Surrogate-model predictions

surrogate r2SCAN predicts that P(i) carrying total charge +1 in bixbyite Y2O3 has a kinetic barrier to long-range diffusion of 1.59 eV.